# Neural-network predictions for materials that may not exist (not calculations)

We ran ML-r2SCAN on Nb3Pb on BeTe(001) and found that its energy per unit interface area is 0.69 J/m2. When LaPrFeGe3B6 in No. 107 is calculated with ML-PBEsol, the ρ(300 K) is 52 μΩ cm.